Crystal  Symmetry  Theory  Estimated band gap [eV]
Na₃Zn₂AuO₆  No. 216  ML-DD-r2SCANH with spin-orbit coupling  3.6